Estimated by a model fitted to DFT

a cubic MgAu(111)/trigonal Ni2In3(01-11) junction was studied in ML-estimated r2SCAN+rVV10, where its work of separation equals 1.95 J/m².
a rhombohedral LaCuO2(11-20)/trigonal BaMg2P2(0001) junction was studied in ML-estimated r2SCAN+rVV10, where its work of separation equals 0.93 J/m².
Pnma Ca3SiO(001) on F-43m CdTe(110) was studied in ML-estimated r2SCAN+rVV10, where its work of separation equals 1.28 J/m².
Within ML-estimated r2SCAN+rVV10, a cubic CdTe(100)/hexagonal MoTe2(0001) junction is found to have a work of separation of 0.25 J/m².
Within ML-estimated r2SCAN+rVV10, a hexagonal Nb2AlC(0001)/antifluorite Mg2Si(111) junction (remark: this method failed a lab check: work of separation) is found to have a work of separation of 2.51 J/m².
Within ML-estimated r2SCAN+rVV10, a MAX-phase Ti2AlN(0001)/tetragonal Fe2B(001) junction is found to have a work of separation of 5.43 J/m².
a trigonal TiTe2(0001)/monoclinic TaAs2(20-1) junction was studied in ML-estimated r2SCAN+rVV10, where its work of separation equals 0.5 J/m².
Within ML-estimated r2SCAN+rVV10, an orthorhombic GeS(100)/tetragonal Bi2O2Se(101) junction is found to have a work of separation of 0.37 J/m².
an orthorhombic TiGe2(010)/antiperovskite Ti3InN(100) junction was studied in ML-estimated r2SCAN+rVV10, where its work of separation equals 3.05 J/m².
a tetragonal HfH2(101)/tetragonal SrO2(001) junction was studied in ML-estimated r2SCAN+rVV10 (remark: this method failed a lab check: work of separation), where its work of separation equals 0.67 J/m².
Within ML-estimated r2SCAN+rVV10, a CsCl-type SmRh(111)/tetragonal MoO2(100) junction is found to have a work of separation of 2.61 J/m².
Within ML-estimated r2SCAN+rVV10, a hexagonal LaCu2(10-11)/cubic NbC(100) junction is found to have a work of separation of 2.08 J/m².
a cubic MgAg(110)/hexagonal Re(10-10) junction was studied in ML-estimated r2SCAN+rVV10, where its work of separation equals 3.2 J/m².
R32 Ni3S2(01-12) on Fd-3m LaRh2(100) was studied in ML-estimated r2SCAN+rVV10, where its work of separation equals 2.97 J/m².
Within ML-estimated r2SCAN+rVV10, a fcc Rh(100)/tetragonal Bi2O2Se(112) junction (remark: this method failed a lab check: work of separation) is found to have a work of separation of 2.14 J/m².
a hexagonal Pt2B(0001)/orthorhombic CrB(111) junction was studied in ML-estimated r2SCAN+rVV10, where its work of separation equals 3.53 J/m².
an orthorhombic Pb3O4(100)/rutile CoF2(100) junction was studied in ML-estimated r2SCAN+rVV10, where its work of separation equals 0.75 J/m².
a cubic LaMg(110)/cubic ScF3(110) junction was studied in ML-estimated r2SCAN+rVV10 (remark: this method failed a lab check: work of separation), where its work of separation equals 1.2 J/m².
a hexagonal Hf3Al3C5(0001)/hexagonal LaGa2(0001) junction was studied in ML-estimated r2SCAN+rVV10, where its work of separation equals 2.62 J/m².
a cubic LaSb(100)/hexagonal Zn(10-10) junction was studied in ML-estimated r2SCAN+rVV10, where its work of separation equals 1.12 J/m².
Within ML-estimated r2SCAN+rVV10, Cmc21 Si2N2O(110) on Pnma SnS(100) is found to have a work of separation of 0.8 J/m².
I41md NbP(101) on P63/mmc Hf3Al3C5(0001) was studied in ML-estimated r2SCAN+rVV10, where its work of separation equals 2.98 J/m².
Within ML-estimated r2SCAN+rVV10, Pm-3m FeCo(110) on Immm V3B4(110) is found to have a work of separation of 4.52 J/m².
Within ML-estimated r2SCAN+rVV10, Cmcm TaB(010) on Pnnm OsSb2(101) (remark: this method failed a lab check: work of separation) is found to have a work of separation of 3.79 J/m².